Quick answer: Mg3AlFe2 has a room-temperature ML-estimated Debye temperature of 230 K.
# ML-estimated Debye θ of Nb0.8Zr0.2: 225 kelvins
ML-estimated Debye temperature of Cu3O12Os4Tm at 300 K: 327 K
Input parameters for B2Ir: ML-estimated Debye θ = 389 kelvins